Formula	Functional	Remark	Effective workfunction Φ_eff [eV]
MgRu gate on a-HfO₂	ML-r2SCAN	a learned potential made the glass; this method failed a lab check	3.4
NiTc gate on a-HfO₂	ML-r2SCAN	a learned potential made the glass; this method failed a lab check	4.3
crystalline TiN on amorphous Al2O3 with 4.5 O/nm² between them	ML-r2SCAN	a learned potential made the glass; this method failed a lab check	5.4
largely disordered CdMg gate on a-HfSiO₄, with 4.5 interfacial O atoms per nm²	ML-r2SCAN	a learned potential made the glass; this method failed a lab check	4.0